These calculated values have been blurred a little, so none is exact

monoclinic HfO2 in P21/c, nearest-neighbor pair of Y replacing a Hf atom and a Sc atom occupying a Hf site / approximate HSE06 / binding energy of the complex formed via Sc_Hf(0) + Y_Hf(0) → Sc_Hf–Y_Hf(0) 1.45 eV
4H-SiC in P63mc, Ga_Si-V_Si pair / approximate HSE06 (remark: Ga_Si–v_Si(0) can rearrange into a lower defect; Ga_Si–v_Si can rearrange into a lower defect; v_Si can rearrange into a lower defect) / binding energy (positive if they attract) (between neutral defects) 0.55 eV